Output of a DFT surrogate for possibly hypothetical materials (not first-principles results).

- orthorhombic MnCu<sub>2</sub>GeS<sub>4</sub>: ML-r²SCAN electron effective mass m* 0.70 m0
- HoRu₂Si₂ (107) (I4/mmm): ML-r²SCAN E<sub>surf</sub> 2.00 J m-2